Surrogate-model predictions

HfO2 (Pca21), single Re atom replacing Hf adjacent to Ti occupying one Hf site; ML-estimated HSE06 (remark: shallow levels aren't counted); (-6/-7) level measured from the valence band maximum: 5.99 eV
Si (Fd-3m), Ta_Si-V_Si pair, q = -1, diamond-cubic; ML-estimated HSE06; migration barrier: 2.34 eV
Hf0.5Zr0.5O2 in hafnia's polar orthorhombic form, with Hf and Zr in alternate (001) planes, complex of one F atom in an interstitial position and substitutional Na on the Hf site at nearest-neighbour separation; ML-predicted HSE06 (remark: shallow levels aren't counted); thermodynamic charge transition level (-2/-4) from the valence band: 2.13 eV